A fitted model's guesses for materials that may not exist (not simulated directly).

## Mg3AsN [Pnma, orthorhombic], T/K = 300
ML-r2SCAN+rVV10 results
isotope-pure lattice thermal conductivity (LTC): 5 W m-1 K-1

## RbTlO2 [R-3m, rhombohedral], T/K = 300
ML-r2SCAN results
isotope-pure lattice thermal conductivity (LTC): 4 W m-1 K-1

## BeSiAsSb [Pmm2, orthorhombic], temperature: 300
ML-r2SCAN results
κL (avg., isotopically pure, 300 K, r2SCAN-BTE): 80 W m-1 K-1

## Be2BN2Br [C2/c, monoclinic]
ML-r2SCAN results
κL (avg., isotopically pure, 300 K, r2SCAN-BTE): 18 W m-1 K-1

## AuGaZrO4 [P31m]
ML-r2SCAN results
κL (avg., isotopically pure, 300 K, r2SCAN-BTE): 7 W m-1 K-1

## manganese silicon nitride [Pna2_1, orthorhombic], T/K = 300
ML-r2SCAN results
isotope-pure lattice thermal conductivity (LTC): 43 W m-1 K-1

## Ag2HgSiTe4 [Ama2, orthorhombic]
ML-r2SCAN results
κL (avg., isotopically pure, 300 K, r2SCAN-BTE): 0.4 W m-1 K-1

## Mg3In2S6 [R3, rhombohedral]
ML-r2SCAN+rVV10 results
κL (avg., isotopically pure, 300 K, r2SCAN-BTE): 5 W m-1 K-1

## BaB2Se4 [I422, tetragonal], T/K = 300
ML-r2SCAN+rVV10 results
isotope-pure lattice thermal conductivity (LTC): 2.5 W m-1 K-1

## Ag3VSeTe3 [R3m, rhombohedral], T/K = 300
ML-r2SCAN+rVV10 results
isotope-pure lattice thermal conductivity (LTC): 1.3 W m-1 K-1

## K2CaH4 [I4/mmm], at 300 K
ML-r2SCAN results
isotope-pure lattice thermal conductivity (LTC): 5 W m-1 K-1

## LaAgTe2 [P2_1/c, monoclinic], T/K = 300
ML-r2SCAN+rVV10 results
isotope-pure lattice thermal conductivity (LTC): 0.9 W m-1 K-1

## Cs2PdSi5S12 [I4/mcm]
ML-r2SCAN results
κL (avg., isotopically pure, 300 K, r2SCAN-BTE): 1.0 W m-1 K-1

## CaLa2O4 [Cmcm, orthorhombic], T/K = 300
ML-r2SCAN results
isotope-pure lattice thermal conductivity (LTC): 2.7 W m-1 K-1

## AgGaSi2P4 [I-4, tetragonal], T/K = 300
ML-r2SCAN results
isotope-pure lattice thermal conductivity (LTC): 10 W m-1 K-1

## YAgS2 [P6_3/mmc, hexagonal], T/K = 300
ML-r2SCAN results
isotope-pure lattice thermal conductivity (LTC): 3.2 W m-1 K-1

## Mg3Si9B36C [R3m, rhombohedral], T/K = 300
ML-r2SCAN results
isotope-pure lattice thermal conductivity (LTC): 4 W m-1 K-1

## Ba2SrB2S6 [C2/m, monoclinic], T/K = 300
ML-r2SCAN results
isotope-pure lattice thermal conductivity (LTC): 1.1 W m-1 K-1

## Rb2SrGeSe4 [C2/c, monoclinic]
ML-r2SCAN+rVV10 results
κL (avg., isotopically pure, 300 K, r2SCAN-BTE): 0.4 W m-1 K-1

## Na2MgF4 [Cmce, orthorhombic], T/K = 300
ML-r2SCAN results
isotope-pure lattice thermal conductivity (LTC): 2.6 W m-1 K-1

## Ge10Te9Mo4Ir8 [P3, trigonal], T/K = 300
ML-r2SCAN+rVV10 results
isotope-pure lattice thermal conductivity (LTC): 10 W m-1 K-1

## FeScGaIrO6 [P3m1], at 300 K
ML-r2SCAN results
isotope-pure lattice thermal conductivity (LTC): 14 W m-1 K-1

## CeTiSnO6 [P-31m], at 300 K
ML-r2SCAN results
isotope-pure lattice thermal conductivity (LTC): 6 W m-1 K-1

## Sr2CaV2ZnO6 [P4/mmm, tetragonal], T/K = 300
ML-r2SCAN results
isotope-pure lattice thermal conductivity (LTC): 5 W m-1 K-1